Estimates from a network trained on simulations for known or invented materials:

Calculations on a PbGe0.75Zr0.25O3/SrTiO3 heterostructure on a (001) YScO3 substrate with an ML model of a dielectric-dependent hybrid + SOC (remark: this method failed a lab check) yield a hole barrier from the first layer into the second of 0.48 eV.
Calculations on BaEu2V2O8 in R-3m, rhombohedral with ML-r2SCAN yield a hole mass of 25.8 m_e.
Calculations on Y3In7Ag6Te9Se9 in C2, monoclinic with ML-r2SCAN+rVV10 yield a mean lattice thermal conductivity with one isotope of each element at 300 K by the Boltzmann equation in r2SCAN of 0.52 W/(m K).
With ML-r2SCAN with HSE06 band edges, we obtain for Tm on Ca's site in BaCaSi in Pnma (in the growth that favours it most) (remark: further charges may be stable) a formation energy with Fermi level in mid gap of -0.10 eV.
Calculations on Zn on Sb's site in Sb2Te3 in R-3m with an ML model of the study of a defect (r2SCAN+rVV10, against HSE06's band edges) (remark: further charges may be stable) yield a defect's formation energy in mid-gap, under the growth that favours it of 0.03 eV.
Calculations on amorphous Hf-Zr-Ta-La-O (cation ratio Hf:Zr:Ta:La = 54:20:19:7) with ML-r2SCAN with HSE06's shift (remark: a learned potential made the glass; this method failed a lab check) yield a predicted Tauc gap of 5.02 eV.
With ML-HSE06, we obtain for GaGe2SbTe6 in P312 a predicted band gap of 0.59 eV.
Calculations on ML PdS2/Y(10-10) with ML-r2SCAN+rVV10 yield a unrelaxed work of separation of 6.54 J/m².
Calculations on amorphous indium-germanium-antimony-selenium (7 at.% In, 5 at.% Ge, 12 at.% Sb and 76 at.% Se) with ML-r2SCAN with HSE06's shift (remark: a learned potential made the glass; this method failed a lab check) yield a predicted Tauc gap of 1.33 eV.
With ML-r2SCAN with HSE06 band edges, we obtain for interstitial Be in MgBe3Se4 in P-43m (in the growth that favours it most) (remark: further charges may be stable) a formation energy with Fermi level in mid gap of 2.15 eV.
With ML-r2SCAN with HSE06 band edges, we obtain for magnesium incorporated on the aluminum sublattice in Ba3AlO3NH2 in Pnma, orthorhombic (at the chemical potential limit most favorable to the defect) (remark: further charges may be stable) a formation energy with Fermi level in mid gap of 0.17 eV.
Calculations on Nb2Te in Cm, monoclinic with ML-r2SCAN+D4 yield a bulk modulus of 100 GPa.